A fitted model's guesses for known or invented materials:

1. Pb2Y4Se3S5 in C2/m, point defect V_Se: ML-hybrid DFT (HSE06) (remark: further charges may be stable) donor level (+1/0) above Ev 1.77 eV
2. ScVO4 in I41/amd, Cl on O's site: ML-r2SCAN with HSE06 band edges (remark: further charges may be stable) donor level (+1/0) above Ev 3.08 eV
3. Te2SeO7 in Pmn21, point defect N_Te: ML-hybrid DFT (HSE06) (remark: further charges may be stable) donor level (+1/0) above Ev 1.18 eV
4. LaCuS2 in P21/c, Cl on S's site: ML-hybrid DFT (HSE06) (remark: further charges may be stable) donor level (+1/0) above Ev 2.17 eV
5. Be2Ge2As3P in C2, O on P's site: ML-hybrid DFT (HSE06) (remark: further charges may be stable) donor level (+1/0) above Ev 0.10 eV
6. Y2O3 in C2/m, point defect Zr_Y: ML-r2SCAN with HSE06 band edges (remark: further charges may be stable) donor level (+1/0) above Ev 4.89 eV
7. In2AsP in I-42d, point defect H_i: ML-hybrid DFT (HSE06) (remark: further charges may be stable) donor level (+1/0) above Ev 0.93 eV
8. Ba6P2S3 in C2/m, Pd on Ba's site: ML-hybrid DFT (HSE06) (remark: further charges may be stable) donor level (+1/0) above Ev 0.33 eV
9. Ca2Cs2TeO6 in C2/m, point defect V_O: ML-DD-RSH-CAM (remark: further charges may be stable) donor level (+1/0) above Ev 3.73 eV
10. ZnCO3 in R-3c, point defect F_O: ML-hybrid DFT (HSE06) (remark: further charges may be stable) donor level (+1/0) above Ev 4.05 eV
11. W2BaTeO9 in P21, point defect La_Ba: ML-r2SCAN with HSE06 band edges (remark: further charges may be stable) donor level (+1/0) above Ev 3.71 eV
12. In6WO12 in R-3, Sn on In's site: ML-r2SCAN with HSE06 band edges (remark: further charges may be stable) donor level (+1/0) above Ev 3.59 eV